Calculated results with some random noise added

monoclinic HfO2, In_Hf-La_Hf complex; approximate HSE06 (remark: the host may rearrange around In_Hf–La_Hf(+2); the host may rearrange around In_Hf(+1); the host may rearrange around La_Hf(+1)); energy gain upon In_Hf(+1) + La_Hf(+1) → In_Hf–La_Hf(+2): 1.41 eV
HfZrO4 in Pc, nearest-neighbor pair of silicon substituting for hafnium and nitrogen substituting for oxygen, an ordered alloy; approximate HSE06; energy gain upon N_O(+2) + Si_Hf(0) → N_O–Si_Hf(+2): 1.82 eV
α-quartz SiO2 in P3221, C_Si-C_Si pair; approximate HSE06 (remark: C_Si–C_Si(0) may not be converged); defect-pair binding energy for C_Si(0) + C_Si(0) → C_Si–C_Si(0): -0.3 eV
β-Ga2O3, Al on Ga's site next to Mg on Ga's site; approximate HSE06; binding energy (positive if they attract) (Al_Ga(0) + Mg_Ga(+1) → Al_Ga–Mg_Ga(+1)): 0.24 eV
4H-SiC in P63mc, N atom occupying a C site beside F at a C site; approximate HSE06; energy lowering upon pairing, F_C(+1) + N_C(+1) → F_C–N_C(+2): -0.27 eV
diamond cubic Si, first-neighbour pair formed by Te occupying one Si site and a single Si vacancy; approximate HSE06; E_B (neutral): 2.89 eV
β-Si3N4, Ge atom occupying a Si site next to Si substituting for N; approximate HSE06 (remark: some electrons of Ge_Si–Si_N(-3) may be the host's own; Ge_Si–Si_N can rearrange into a lower defect); pair binding energy (Ge_Si(-2) + Si_N(-1) → Ge_Si–Si_N(-3)): 1.07 eV
cubic BN, Be on B's site next to Be on B's site; approximate HSE06 (remark: a level of Be_B–Be_B(0) may be missing); binding energy in the neutral charge state: 0.05 eV
antiferrodistortive SrTiO3, vacancy on the Sr sublattice next to the Na_Sr substitutional defect; approximate HSE06 (remark: sensitive to the host's soft mode; the perfect host can distort, which the reference lacks; the host may rearrange around Na_Sr–v_Sr(0); the host may rearrange around v_Sr(0)); binding energy for all-neutral constituents: 0.52 eV
hexagonal La2O3, N_O substitutional defect in the first coordination shell of the Sr_La substitutional defect; approximate HSE06 (remark: the host may rearrange around N_O–Sr_La(+2); the host may rearrange around N_O(+3); N_O(+3) may not be converged); complex binding energy for total charge +2: 0.54 eV
monoclinic ZrO2 in P21/c, Sr substituting for Zr beside Mg at a Zr site; approximate HSE06 (remark: the host may rearrange around Mg_Zr–Sr_Zr(0); the host may rearrange around Sr_Zr(0)); stabilization energy of the pair in Mg_Zr(0) + Sr_Zr(0) → Mg_Zr–Sr_Zr(0): 1.09 eV
wurtzite AlN, Ge_Al-Zn_Al complex; approximate HSE06; charge-neutral pair binding energy: 4.99 eV